Within ML-r2SCAN+rVV10 with HSE06 band edges, a film of Ti2AlC (0001) on ScAlN2 (010) [wurtzite (10-10)] (remark: this method failed a lab check) is found to have an electron injection barrier of 1.43 eV.

a film of NbGa3 (101) on Sr3GeO (010) was studied in ML-r2SCAN+rVV10 with HSE06 band edges (remark: this method failed a lab check), where its electron injection barrier equals 0.80 eV.

a film of TiN (100) on NaRhO2 (10-14) was studied in ML-r2SCAN+rVV10 with HSE06 band edges (remark: this method failed a lab check), where its electron injection barrier equals 1.18 eV.

a film of YGe (010) on Ba2ZnO3 (010) was studied in ML-r2SCAN+rVV10 with HSE06 band edges (remark: this method failed a lab check), where its electron injection barrier equals 0.91 eV.